Estimated by a model fitted to DFT

According to ML-estimated r2SCAN+rVV10, TaRu(101) covered by LaCd(110) has an ideal work of separation (W_sep) of 2.92 J m⁻². At the ML-estimated r2SCAN+rVV10 level, RuGa2(010) covered by MgCu2(111) (remark: this method failed a lab check: work of separation) shows an ideal work of separation (W_sep) of 3.48 J m⁻². At the ML-estimated r2SCAN+rVV10 level, the gallium(010)/molybdenum disilicide (110) (molybdenum disilicide structure) interface (remark: this method has passed no lab check, and failed one on pairs that react) shows a separation work of 2.31 J m⁻². At the ML-estimated r2SCAN+rVV10 level, the niobium(110)/hafnium monosilicide (111) (FeB structure) interface (remark: this method has passed no lab check, and failed one on pairs that react) shows a separation work of 3.65 J m⁻². According to ML-estimated r2SCAN+rVV10, Cmc21 WP2(010) on Pnma NiSi(011) has an ideal work of separation (W_sep) of 2.92 J m⁻². At the ML-estimated r2SCAN+rVV10 level, nickel diantimonide (101) covered by ThGe(100) shows an ideal work of separation (W_sep) of 1.43 J m⁻². At the ML-estimated r2SCAN+rVV10 level, LaGa2(0001) covered by YAg(110) shows an ideal work of separation (W_sep) of 2.56 J m⁻². According to ML-estimated r2SCAN+rVV10, Pnma TiSi(210) on Pnma NiSi(001) has an ideal work of separation (W_sep) of 3.27 J m⁻². At the ML-estimated r2SCAN+rVV10 level, scandium aluminate (100) covered by diplatinum silicide (100) (remark: this method failed a lab check: work of separation) shows an ideal work of separation (W_sep) of 1.23 J m⁻². According to ML-estimated r2SCAN+rVV10, Cmcm ScGe2(010) on P-31m PbSb2O6(11-20) (remark: this method failed a lab check: work of separation) has an ideal work of separation (W_sep) of 3.11 J m⁻². At the ML-estimated r2SCAN+rVV10 level, the lead(111)/WC-terminated ditungsten carbide (110) (ζ-Fe2N structure) interface (remark: this method has passed no lab check, and failed one on pairs that react) shows a separation work of 1.93 J m⁻². According to ML-estimated r2SCAN+rVV10, cobalt distannide (100) covered by NbAu2(11-20) has an ideal work of separation (W_sep) of 2.36 J m⁻². According to ML-estimated r2SCAN+rVV10, the calcium(001)/sodium chloride (001) (rock salt structure) interface (remark: this method failed a lab check: a work of adhesion's change between two substrates) has a separation work of 0.23 J m⁻². At the ML-estimated r2SCAN+rVV10 level, Pnma HfSi(110) on Pm-3m TlCl(110) (remark: this method failed a lab check: work of separation) shows an ideal work of separation (W_sep) of 1.18 J m⁻². At the ML-estimated r2SCAN+rVV10 level, gallium arsenate (01-12) covered by LiTl(100) (remark: this method failed a lab check: work of separation) shows an ideal work of separation (W_sep) of 2.25 J m⁻². According to ML-estimated r2SCAN+rVV10, sodium oxide (110) covered by zirconium monogermanide (001) (remark: this method failed a lab check: work of separation) has an ideal work of separation (W_sep) of 1.76 J m⁻².